Predictions of a model fitted to DFT for known or invented materials:

Crystal	Functional	Remark	Result
Ge₀.₈₇₅Si₀.₁₂₅/Ge₀.₆₈₇₅Si₀.₃₁₂₅, strained to Si₀.₃₇₅Ge₀.₆₂₅ (001)	ML-HSE06 with spin–orbit coupling	this method failed a lab check	valence band offset (Si₀.₁₂₅Ge₀.₈₇₅ relative to Si₀.₃₁₂₅Ge₀.₆₈₇₅) 0.20 eV
In0.125Al0.875As0.375P0.625/In0.3125Ga0.6875As0.125P0.875 on GaAs(001)	ML-HSE06 with spin–orbit coupling	this method failed a lab check	valence band offset (In₀.₁₂₅Al₀.₈₇₅As₀.₃₇₅P₀.₆₂₅ relative to In₀.₃₁₂₅Ga₀.₆₈₇₅As₀.₁₂₅P₀.₈₇₅) -0.35 eV
Zn₀.₄₃₇₅Hg₀.₅₆₂₅S/Hg₀.₃₁₂₅Cd₀.₆₈₇₅S₀.₆₂₅Se₀.₃₇₅, strained to GaAs (001)	ML-HSE06 with spin–orbit coupling	this method failed a lab check	valence band offset (Hg₀.₅₆₂₅Zn₀.₄₃₇₅S relative to Hg₀.₃₁₂₅Cd₀.₆₈₇₅S₀.₆₂₅Se₀.₃₇₅) -0.22 eV
GaAs0.5Sb0.5/In0.25Ga0.75As0.5Sb0.5 on AlP0.375Sb0.625(110)	ML-HSE06 with spin–orbit coupling	this method failed a lab check	valence band offset (GaAs₀.₅Sb₀.₅ relative to In₀.₂₅Ga₀.₇₅As₀.₅Sb₀.₅) -0.10 eV
In0.25Al0.75As0.1875P0.8125/ZnS0.5Te0.5 on GaAs(110)	ML-HSE06 with spin–orbit coupling	this method failed a lab check	valence band offset (In₀.₂₅Al₀.₇₅As₀.₁₈₇₅P₀.₈₁₂₅ relative to ZnS₀.₅Te₀.₅) -0.21 eV
In0.25Al0.125Ga0.625As/Si0.3125Ge0.6875 on GaAs(001)	ML-HSE06 with spin–orbit coupling	this method failed a lab check	valence band offset (In₀.₂₅Al₀.₁₂₅Ga₀.₆₂₅As relative to Si₀.₃₁₂₅Ge₀.₆₈₇₅) -0.30 eV
CdSe₀.₉₃₇₅S₀.₀₆₂₅/AlSb, strained to InAs (001)	ML-HSE06 with spin–orbit coupling	this method failed a lab check	valence band offset (CdS₀.₀₆₂₅Se₀.₉₃₇₅ relative to AlSb) -1.21 eV
Ga₀.₅In₀.₅As/In₀.₀₆₂₅Ga₀.₉₃₇₅As₀.₃₁₂₅Sb₀.₆₈₇₅, strained to AlAs₀.₅₆₂₅Sb₀.₄₃₇₅ (001)	ML-HSE06 with spin–orbit coupling	this method failed a lab check	valence band offset (In₀.₅Ga₀.₅As relative to In₀.₀₆₂₅Ga₀.₉₃₇₅As₀.₃₁₂₅Sb₀.₆₈₇₅) -0.59 eV
GaSb₀.₈₁₂₅As₀.₁₈₇₅/In₀.₉₃₇₅Al₀.₀₆₂₅As₀.₆₈₇₅P₀.₃₁₂₅, strained to GaAs (001)	ML-HSE06 with spin–orbit coupling	this method failed a lab check	valence band offset (GaAs₀.₁₈₇₅Sb₀.₈₁₂₅ relative to In₀.₉₃₇₅Al₀.₀₆₂₅As₀.₆₈₇₅P₀.₃₁₂₅) 0.84 eV
InAs0.0625P0.9375/InP0.75Sb0.25 on InP(001)	ML-HSE06 with spin–orbit coupling	this method failed a lab check	valence band offset (InAs₀.₀₆₂₅P₀.₉₃₇₅ relative to InP₀.₇₅Sb₀.₂₅) -0.58 eV
In0.4375Ga0.5625As/GaAs0.5P0.5 on InP(001)	ML-HSE06 with spin–orbit coupling	this method failed a lab check	valence band offset (In₀.₄₃₇₅Ga₀.₅₆₂₅As relative to GaAs₀.₅P₀.₅) -0.05 eV
Mg₀.₉₃₇₅Hg₀.₀₆₂₅S/Al₀.₃₇₅In₀.₆₂₅As, strained to GaP₀.₆₂₅Sb₀.₃₇₅ (001)	ML-HSE06 with spin–orbit coupling	this method failed a lab check	valence band offset (Hg₀.₀₆₂₅Mg₀.₉₃₇₅S relative to In₀.₆₂₅Al₀.₃₇₅As) -2.18 eV
Sn₀.₀₃₁₂₅Ge₀.₉₆₈₇₅/Ge, strained to Ge (110)	ML-HSE06 with spin–orbit coupling	this method failed a lab check	valence band offset (Ge₀.₉₆₈₇₅Sn₀.₀₃₁₂₅ relative to Ge) 0.08 eV
Al₀.₆₂₅In₀.₃₇₅P/In₀.₃₁₂₅Ga₀.₆₈₇₅As₀.₁₂₅P₀.₈₇₅, strained to GaAs (001)	ML-HSE06 with spin–orbit coupling	this method failed a lab check	valence band offset (In₀.₃₇₅Al₀.₆₂₅P relative to In₀.₃₁₂₅Ga₀.₆₈₇₅As₀.₁₂₅P₀.₈₇₅) -0.43 eV
GaAs/In₀.₃₇₅Al₀.₄₃₇₅Ga₀.₁₈₇₅P, strained to Zn₀.₂₅Mg₀.₇₅S (110)	ML-HSE06 with spin–orbit coupling	this method failed a lab check	valence band offset (GaAs relative to In₀.₃₇₅Al₀.₄₃₇₅Ga₀.₁₈₇₅P) 0.80 eV
Ga₀.₅₆₂₅In₀.₄₃₇₅As/In₀.₅Al₀.₅As₀.₈₁₂₅P₀.₁₈₇₅, strained to InP (001)	ML-HSE06 with spin–orbit coupling	this method failed a lab check	valence band offset (In₀.₄₃₇₅Ga₀.₅₆₂₅As relative to In₀.₅Al₀.₅As₀.₈₁₂₅P₀.₁₈₇₅) 0.34 eV
In0.4375Ga0.5625As/In0.125Al0.375Ga0.5Sb on In0.375Al0.625As(001)	ML-HSE06 with spin–orbit coupling	this method failed a lab check	valence band offset (In₀.₄₃₇₅Ga₀.₅₆₂₅As relative to In₀.₁₂₅Al₀.₃₇₅Ga₀.₅Sb) -0.82 eV
Cd₀.₃₁₂₅Zn₀.₆₈₇₅Se/Cd₀.₄₃₇₅Zn₀.₅₆₂₅Se, strained to Zn₀.₃₇₅Cd₀.₆₂₅Se (001)	ML-HSE06 with spin–orbit coupling	this method failed a lab check	valence band offset (Zn₀.₆₈₇₅Cd₀.₃₁₂₅Se relative to Zn₀.₅₆₂₅Cd₀.₄₃₇₅Se) 0.05 eV
Ge₀.₈₇₅Si₀.₁₂₅/Hg₀.₀₆₂₅Zn₀.₇₅Cd₀.₁₈₇₅S₀.₂₅Se₀.₇₅, strained to AlAs (001)	ML-HSE06 with spin–orbit coupling	this method failed a lab check	valence band offset (Si₀.₁₂₅Ge₀.₈₇₅ relative to Hg₀.₀₆₂₅Zn₀.₇₅Cd₀.₁₈₇₅S₀.₂₅Se₀.₇₅) 1.39 eV
Zn₀.₁₈₇₅Cd₀.₀₆₂₅Mg₀.₇₅Te/Cd₀.₅Hg₀.₅Te, strained to InAs₀.₅Sb₀.₅ (001)	ML-HSE06 with spin–orbit coupling	this method failed a lab check	valence band offset (Zn₀.₁₈₇₅Cd₀.₀₆₂₅Mg₀.₇₅Te relative to Hg₀.₅Cd₀.₅Te) -0.84 eV
Ge/Ge₀.₅₉₃₇₅Si₀.₄₀₆₂₅, strained to Si₀.₇₅Ge₀.₂₅ (001)	ML-HSE06 with spin–orbit coupling	this method failed a lab check	valence band offset (Ge relative to Si₀.₄₀₆₂₅Ge₀.₅₉₃₇₅) 0.44 eV
Ga₀.₃₇₅In₀.₆₂₅P/In₀.₁₂₅Ga₀.₈₇₅As₀.₇₅P₀.₂₅, strained to InP (001)	ML-HSE06 with spin–orbit coupling	this method failed a lab check	valence band offset (In₀.₆₂₅Ga₀.₃₇₅P relative to In₀.₁₂₅Ga₀.₈₇₅As₀.₇₅P₀.₂₅) -0.38 eV
InP/In₀.₃₇₅Ga₀.₆₂₅As₀.₅₆₂₅P₀.₄₃₇₅, strained to InP (001)	ML-HSE06 with spin–orbit coupling	this method failed a lab check	valence band offset (InP relative to In₀.₃₇₅Ga₀.₆₂₅As₀.₅₆₂₅P₀.₄₃₇₅) -0.39 eV
Mg₀.₅₆₂₅Zn₀.₄₃₇₅S/GaAs, strained to InP (001)	ML-HSE06 with spin–orbit coupling	this method failed a lab check	valence band offset (Zn₀.₄₃₇₅Mg₀.₅₆₂₅S relative to GaAs) -1.87 eV